Values estimated by a neural network for real and hypothetical materials

With ML-r2SCAN+rVV10, we obtain for amorphous Sc0.9Ag0.1 alloy (remark: a learned potential made the glass) an E_form of 0.03 eV/atom.
Calculations on Al2CaAs2S (space group Cmc21) with ML-hybrid DFT (HSE06) yield a predicted bandgap of 2.39 eV.
With ML-DFT (r2SCAN), we obtain for the (010) facet of TaGe12Al3 (space group Amm2) a work function φ of 4.63 eV.
With ML-r2SCAN+rVV10, we obtain for monolayer GaSe on VN(100) an unrelaxed work of separation W_sep of 0.44 J m⁻².
With ML-r2SCAN+rVV10 with HSE06 band edges, we obtain for monolayer PbI2 supported on PtTe (remark: this method failed a lab check) a Schottky barrier to the conduction band of 0.56 eV.
Calculations on YSiH (space group Cmcm) with ML-vdW-DF-cx yield an enthalpy of formation of -0.74 eV/atom.
With ML-DFT (r2SCAN), we obtain for the (100) facet of Ga10Si2O19 (space group Cmc21) (from the bulk band edges) an E_vac − E_VBM of 7.71 eV.
With ML-DFT-PBEsol, we obtain for the (01-14) facet of Al2InGe2 (space group P-3m1) a γ_surf of 0.61 J m⁻².
With ML-r2SCAN+rVV10, we obtain for arsenic monoselenide (space group P21/m) a bulk modulus K of 20.0 GPa.
With ML-hybrid DFT (HSE06), we obtain for ordered Cs0.5Li0.5O (space group P21/m) a predicted bandgap of 4.14 eV.
With ML-evGW0, we obtain for BaAl2Se4 (space group Pnma) a predicted bandgap of 4.08 eV.
Calculations on monolayer SnO supported on Cu(100) with ML-r2SCAN+rVV10 yield an unrelaxed work of separation W_sep of 1.24 J m⁻².
Calculations on Pt(001) on an YAlO3(100) substrate with ML-r2SCAN+rVV10 (remark: this method failed a lab check) yield an ideal work of separation (W_sep) of 1.57 J m⁻².
With ML-r2SCAN with hybrid band edges, we obtain for amorphous Dy0.8Hf0.2O0.97N0.42 on GaN (remark: a learned potential made the glass; this method failed a lab check; 4f levels left out) a conduction-band offset ΔE_c (Dy0.8Hf0.2O0.97N0.42 relative to GaN) of 1.00 eV.
Calculations on the neutral V_S defect in Ir2ZnS4 (space group Fd-3m) (S-rich) with ML-r2SCAN+rVV10 yield an energy of formation of 3.20 eV.
Calculations on the N_Se defect in Be2ZnSe3 (space group Cc) (in the growth that favours it most) with ML-r2SCAN with HSE06 band edges (remark: further charges may be stable) yield a ΔH_f (E_F = E_VBM + E_g/2) of 1.24 eV.
Calculations on a film of P-3m1 Ta2C(0001) on C2/c YNbO4(010) with ML-r2SCAN+rVV10 with HSE06 band edges (remark: this method failed a lab check) yield a Schottky barrier to the conduction band of 0.77 eV.
Calculations on NiMg11Y (space group C2/m) with ML-hybrid DFT (HSE06) yield a predicted bandgap of 0.00 eV.
Calculations on I-42d CuInS2(110) on a P-3m1 BaMg2Bi2(10-11) substrate with ML-r2SCAN+rVV10 with HSE06 band edges yield a valence band offset (CuInS2 relative to BaMg2Bi2) of -1.24 eV.
With ML-DFT (r2SCAN), we obtain for Zn and Mn on each other's sites in MnPt8Zn2 (space group C2/m) (charge: 0) a total energy change on exchanging the positions of two nearby atoms of -0.05 eV.
With ML-DFT (r2SCAN), we obtain for a HfB2/Si(100) Schottky contact an interfacial energy per unit area (γ_int) of 2.24 J m⁻².
With ML-DFT (r2SCAN), we obtain for Co6AgPt12Au (space group P-6m2) an enthalpy of formation of -0.07 eV/atom.
Calculations on the Ga0.5In0.5As/In0.6875Al0.25Ga0.0625As interface (substrate: InP(001)) with ML-HSE06 + SOC (remark: this method failed a lab check) yield a valence band offset (In0.5Ga0.5As relative to In0.6875Al0.25Ga0.0625As) of 0.09 eV.
Calculations on In in Al at 500 K with ML-DFT (r2SCAN) yield a grain-boundary segregation free energy ΔG_seg of -0.51 eV.
With ML-hybrid DFT (HSE06), we obtain for WMgSiN4 (space group R3) a predicted bandgap of 3.88 eV.
With ML-DFT (r2SCAN), we obtain for amorphous SiO2/HfO2 with an oxide layer of Pb (remark: a learned potential made the glass; this method failed a lab check; the HfO2 is largely crystalline) a shift in threshold voltage of -0.914 V.
Calculations on the (10-17) facet of PrKS2 (space group R-3m) with ML-r2SCAN+rVV10 yield a γ_surf of 0.60 J m⁻².
Calculations on Y8S (space group P-3) with ML-DFT (r2SCAN) yield a bulk modulus K of 44.2 GPa.
With ML-HSE06 + SOC, we obtain for the AlAs/GaP0.125As0.875 interface (substrate: InP(001)) (remark: this method failed a lab check) a conduction band offset (GaAs0.875P0.125 relative to AlAs) of -0.30 eV.
Calculations on Ra3SeO6 (space group R3m) with ML-r2SCAN+rVV10 yield a bulk modulus K of 78 GPa.
With ML-DFT (r2SCAN), we obtain for GaNbTa2 (space group P4/mmm) an ω_p of 4.08 eV.
With ML-r2SCAN+rVV10 with HSE06 band edges, we obtain for the Al_Be defect in ordered BeTe0.75Se0.25 (space group P-43m) (remark: further charges may be stable) a (+1/0) CTL above the VBM of 2.51 eV.